# Predictions of a model fitted to DFT for possibly hypothetical materials (not simulated directly)

Calculations on Mg₃La on a Ge(100) substrate with ML-r²SCAN with HSE06 band edges (remark: this method failed a lab check) yield a Schottky barrier Φ_n of 0.30 eV.
With ML-r²SCAN, we obtain for the (001) surface plane of tetragonal CoNi in I4₁/amd an E_surf of 2.55 J/m2.
With ML-r²SCAN+rVV10, we obtain for monoclinic K₄Na₃Li₂Nb₃S₁₂ in Pc a conduction-band effective mass of 3.5 m0.
Calculations on the (011) surface plane of monoclinic FeBiAs₂O₈ in Pc with ML-r²SCAN+rVV10 yield a VBM depth below vacuum of 7.09 eV.
Calculations on rhombohedral Cd₃LaScS₆ in R3̄c with ML-HSE yield an ε_inf of 6.38.
With ML-r²SCAN with HSE06 band edges, we obtain for RhSi on a SiGe(100) substrate (remark: this method failed a lab check) a Schottky barrier Φ_n of 0.81 eV.
With ML-r²SCAN+rVV10, we obtain for melt-quenched amorphous arsenic-antimony-tellurium-sulfur (6 at.% As, 6 at.% Sb, 74 at.% Te and 14 at.% S) (remark: a learned potential made the glass) a formation energy E_f of 0.09 eV/atom.
With ML-r²SCAN+rVV10 with HSE06 band edges, we obtain for the cubic LuNiSb(110)/orthorhombic RuAl₂(001) heterojunction a valence-band edge of LuNiSb above that of RuAl₂ of -0.33 eV.